| formula | space group | theory | static dielectric constant |
|---|---|---|---|
| Na2O2 | P63/mmc | ML-r²SCAN | 5.96 |
| RbLi3Pd2F8 | I41md | ML-r²SCAN | 6.8 |
| Cd2Ge2AsP3 | C2 | ML-r²SCAN | 13.9 |
| RbKZn2Sb2 | P-3m1 | ML-r2SCAN and r2SCAN+rVV10 | 12.1 |
| tetragonal CaKSb | P4/nmm, #129 | ML-r2SCAN and r2SCAN+rVV10 | 9.9 |
| Ca3Se2Br2 | Pmn21 | ML-r2SCAN+rVV10 | 9.3 |
| triclinic H2MgN2Sr | P-1, #2 | ML-r²SCAN | 12.0 |
| tetragonal Ca2NiO6W | I4/m, #87 | ML-r2SCAN+U, with HSE06's ε∞ | 19.2 |
| orthorhombic Gd7O12Sc | I212121, #24 | ML-r2SCAN and HSE06 | 14.2 |
| monoclinic AsBiCa2Zn | P21/m, #11 | ML-r2SCAN and r2SCAN+rVV10 | 19.9 |
| Y12Si5S28 | P1 | ML-r2SCAN and r2SCAN+rVV10 | 16.1 |
| NiTi4(VO4)6 | R-3 | ML-r2SCAN+U and HSE06 | 24.6 |
| rhombohedral GeInTe3 | R-3, #148 | ML-r2SCAN and r2SCAN+rVV10 | 17.9 |
| CuZn2BTe4 | I-42m | ML-HSEsol | 9.9 |
| tetragonal LiPSe4Zn | I-4, #82 | ML-r²SCAN | 8.2 |
| Li2Al3AsS4 | I-4m2 | ML-r²SCAN | 7.0 |